## Fm-3m Al(100) on P42/mnm MgH2(100)
ML-r²SCAN+rVV10 with HSE06 band edges results
remark: this method failed a lab check
Φ_Bn: 1.47 eV